Output of a DFT surrogate for known or invented materials

With ML-DFT-r2SCAN, we obtain for TiSbSe glass (atomic ratio Ti:Sb:Se = 25:20:55) (remark: a learned potential made the glass) an ε(0) of 25.5.

With ML-DFT-r2SCAN, we obtain for Ti₂₃.₆Ta₈.₃O₆₈.₁ glass (remark: a learned potential made the glass) an ε(0) of 27.5.

With ML-DFT-r2SCAN, we obtain for amorphous Si62B28Al10 oxynitride with 12% N (remark: a learned potential made the glass) an ε(0) of 4.27.

With ML-DFT-r2SCAN, we obtain for Si–Mg–B–O–N glass (23.4 at.% Si, 13.7 at.% Mg, 7.1 at.% B, 25.1 at.% O and 30.7 at.% N) (remark: a learned potential made the glass) an ε(0) of 8.1.

Calculations on amorphous Al55Zr21La18Ti6 oxide with ML-DFT-r2SCAN (remark: a learned potential made the glass) yield an ε(0) of 15.6.

With ML-DFT-r2SCAN, we obtain for amorphous Si24Ge21Se55 (remark: a learned potential made the glass) an ε(0) of 10.3.

With ML-DFT-r2SCAN, we obtain for Al₂₇.₃Si₁₀.₆O₆₂.₁ glass (remark: a learned potential made the glass) an ε(0) of 7.12.

With ML-DFT-r2SCAN, we obtain for Hf₁₈.₈Al₁₃Y₄.₃O₆₃.₈ glass (remark: a learned potential made the glass) an ε(0) of 15.6.

Calculations on La–B–Al–O–N glass (29.4 at.% La, 9.7 at.% B, 2.9 at.% Al, 48.2 at.% O and 9.9 at.% N) with ML-DFT-r2SCAN (remark: a learned potential made the glass) yield an ε(0) of 22.3.

With ML-DFT-r2SCAN, we obtain for Si–La–Al–O–N glass (32.7 at.% Si, 4 at.% La, 3.6 at.% Al, 25 at.% O and 34.6 at.% N) (remark: a learned potential made the glass) an ε(0) of 9.3.

With ML-DFT-r2SCAN, we obtain for amorphous Ge54In46 oxide (remark: a learned potential made the glass) an ε(0) of 11.6.

Calculations on Si₁₉.₅Lu₁₆.₆O₆₃.₉ glass with ML-DFT-r2SCAN (remark: a learned potential made the glass) yield an ε(0) of 8.5.